## BaLa2Sc2Si2S in P4/nmm, (001) surface
ML-r2SCAN results
γ_surf: 0.27 J/m^2

## InAlAs (In fraction 0.8125)–In0.125Al0.75Ga0.125As0.625Sb0.375 heterointerface, strained to InP (001)
ML-HSE06 + spin-orbit coupling results
remark: this method failed a lab check
valence band lineup (In0.8125Al0.1875As measured from In0.125Al0.75Ga0.125As0.625Sb0.375): -0.05 eV

## rhombohedral Ni3InSbS2 in R-3m
ML-r2SCAN results
bulk modulus B_0: 85 GPa

## Re3Rh in P63/mmc, (10-10) surface
ML-r2SCAN results
work function φ: 4.82 eV

## rhombohedral Zn2TiO4 in R-3, hydrogen in an interstitial position
an ML model of the study of a defect (r2SCAN, against HSE06's band edges, with one trapped carrier's self-interaction removed) results
remark: further charges may be stable
ΔE_f of the defect at midgap under optimal growth conditions for its formation: 0.34 eV

## monoclinic AgZnAlS3 in Cm
ML-HSEsol results
static dielectric constant ε_0: 7.7

## Si0.58Ge0.22Se0.2 glass
ML-r2SCAN+rVV10 results
remark: a learned potential made the glass
mass density: 3.72 g/cm3

## tetragonal HfBi2 in I4/mmm
ML-HSE06 with spin-orbit coupling results
estimated band gap: 0.00 eV

## tetragonal Ti4VC4N(001) in I4/m
ML-r2SCAN results
γ_surf: 1.56 J/m^2

## orthorhombic Ba4La3ScH4O12 in P212121
ML-r2SCAN results
hole effective mass: 7.0 m0

## hexagonal Ba3CrSe5 in P63/mcm
ML-r2SCAN+rVV10 results
formation energy from the elements: -1.80 eV atom⁻¹

## RhIn on O-terminated diamond(001)
ML-r2SCAN with HSE06 band edges results
remark: this method failed a lab check
n-type Schottky barrier: 3.30 eV

## orthorhombic ScSbO4(010) in Cmmm
ML-PBEsol results
VBM depth below vacuum: 7.72 eV

## CsCaPSe4 in P3
ML-r2SCAN+rVV10 results
estimated band gap: 1.92 eV

## BeGa2Si3AsP3 in Amm2, neutral Be vacancy, Be-rich
ML-r2SCAN results
ΔE_f: 2.72 eV

## rhombohedral ordered CdTe0.25Se0.75 in R3m, germanium at the tellurium position
ML-HSE06 results
remark: further charges may be stable
transition level ε(0/-) measured from the VBM: 0.79 eV